Calculated results with some random noise added

approximate HSE06 predicts that a S_O substitution next to tungsten on the hafnium site in monoclinic HfO2 (P21/c) (remark: S_O–W_Hf(+6) may not be converged; the host may rearrange around S_O–W_Hf(+6); a level of S_O–W_Hf may be missing) has an energy of the +6/+4 transition above the valence band top of 1 eV.